{"formula": "K2Si2S5", "sg": "C2/c", "case": "neutral vacancy on the S sublattice (V_{S}), sulfur chemical potential at its upper limit", "xc": "ML-r2SCAN+rVV10", "E_form [eV]": 2.3}
{"formula": "Dy2O3", "sg": "Cmmm", "case": "neutral O vacancy, O-rich", "xc": "ML-DFT (r2SCAN)", "E_form [eV]": 6.7}
{"formula": "AgCrIO6", "sg": "P-31c", "case": "neutral vacancy on the O sublattice (V_{O}), oxygen chemical potential at its upper limit", "xc": "ML-DFT (r2SCAN)", "E_form [eV]": 1.4}
{"formula": "AgPbRu2O7", "sg": "Imma", "case": "neutral vacancy on the O sublattice (V_{O}), oxygen chemical potential at its upper limit", "xc": "ML-DFT (r2SCAN)", "E_form [eV]": 0.6}
{"formula": "HfSc24TiN14", "sg": "R-3", "case": "neutral vacancy on the N sublattice (V_{N}), nitrogen chemical potential at its upper limit", "xc": "ML-DFT (r2SCAN)", "E_form [eV]": 4.6}
{"formula": "AgBO2 (silver metaborate)", "sg": "I-4m2", "case": "neutral vacancy on the O sublattice (V_{O}), oxygen chemical potential at its upper limit", "xc": "ML-DFT (r2SCAN)", "E_form [eV]": 4.0}
{"formula": "Ba2ZrSiO6", "sg": "Fm-3m", "case": "neutral vacancy on the Zr sublattice (V_{Zr}), zirconium chemical potential at its upper limit", "xc": "ML-DFT (r2SCAN)", "E_form [eV]": 15.5}
{"formula": "NbFeAs", "sg": "Pnma", "case": "neutral vacancy on the As sublattice (V_{As}), arsenic chemical potential at its upper limit", "xc": "ML-r2SCAN+rVV10", "E_form [eV]": 3.0}
{"formula": "Ta2MnCu3Bi4S15", "sg": "Fmm2", "case": "neutral vacancy on the S sublattice (V_{S}), sulfur chemical potential at its upper limit", "xc": "ML-DFT (r2SCAN)", "E_form [eV]": 0.8}
{"formula": "In2Pd2S", "sg": "P-3m1", "case": "neutral vacancy on the S sublattice (V_{S}), sulfur chemical potential at its upper limit", "xc": "ML-DFT (r2SCAN)", "E_form [eV]": 2.0}
{"formula": "MgZr4N6", "sg": "C2/m", "case": "neutral vacancy on the N sublattice (V_{N}), nitrogen chemical potential at its upper limit", "xc": "ML-DFT (r2SCAN)", "E_form [eV]": 2.8}
{"formula": "Fe6MoO12", "sg": "R-3", "case": "neutral vacancy on the O sublattice (V_{O}), oxygen chemical potential at its upper limit", "xc": "ML-DFT (r2SCAN)", "E_form [eV]": 3.1}